Machine-learning estimates, not calculations

Calculations on Fd-3m LaRh2(111) on C2/m Nb6C5(021) with ML-estimated r2SCAN+rVV10 yield a work of separation of 3.13 J/m^2.